Values estimated by a neural network for possibly hypothetical materials:

When the (001) surface plane of cesium copper protactinium selenide (Cs₂Cu₂PaSe₄) in C2/m, #12 is calculated with ML-DFT-r2SCAN, the ionization energy is 1.2 eV.

When Y3ZrMnAlS9 in P1 is calculated with ML-DFT-r2SCAN, the electronic permittivity is 7.0.

When the (101̄0) surface plane of cesium potassium copper arsenide (CsK₄CuAs₂) in P6₃/mmc, #194 is calculated with ML-r2SCAN+rVV10, the ionization energy is 1.7 eV.

We ran ML-r2SCAN+rVV10 on the (0001) surface of CdGa2Se2I2 in R-3m and found that its surface energy is 0.1 J/m².

We ran ML-r2SCAN+rVV10 with HSE06 band edges on Sr replacing Ag (Sr_Ag) in Ag₂SnTeS₂ in Imm2, #44 (optimal growth conditions for forming the defect) (remark: further charges may be stable) and found that its formation energy with Fermi level in mid gap is 1.0 eV.

When Na2TiIBr5 in I4mm is calculated with ML-r2SCAN+rVV10, the hole mass is 1.1 m_e.

We ran ML-DFT-r2SCAN on strontium titanium cobalt nitride (SrTiCo₂N₂) in P4₂/nnm, #134 and found that its shear modulus is 72 GPa.

When a solid solution of thallium in platinum at a temperature of 550 K is calculated with ML-DFT-r2SCAN, the free energy of segregation to grain boundaries is -0.5 eV.